Estimates for ideal, clean interfaces

At the estimated r2SCAN+rVV10 level, the ScRh3(100)/SrPd2(111) interface shows a work of separation of 2.62 J/m².
At the estimated r2SCAN+rVV10 level, the beryllium(0001)/silica(101) (I-42d) interface (remark: this method failed a lab check: work of separation) shows a work of separation of 2.05 J/m².
According to estimated r2SCAN+rVV10, the platinum silicide (101)/titanium dioxide (110) (P4_2/mnm) interface (remark: this method failed a lab check: work of separation) has a work of separation of 0.96 J/m².
At the estimated r2SCAN+rVV10 level, Pm-3m HfIr3(100) on I4/mmm Hf3Te2(001) shows a work of separation of 1.79 J/m².
According to estimated r2SCAN+rVV10, the Nb3Au(110)/lanthanum monoselenide (100) interface has a work of separation of 2.02 J/m².
According to estimated r2SCAN+rVV10, the TiGa3(101)/ruthenium(0001) interface has a work of separation of 4.15 J/m².
At the estimated r2SCAN+rVV10 level, C2/m TiO(20-1) on P6/mmm YSi2(10-10) shows a work of separation of 2.49 J/m².
At the estimated r2SCAN+rVV10 level, the lanthanum monotelluride (100)/Ti2InN(10-10) interface shows a work of separation of 1.04 J/m².